Surrogate-model predictions

α-GaN, V_Ga-Li_i pair; ML-HSE06; binding energy (positive if they attract) (Fermi level at the conduction band's bottom) 3.37 eV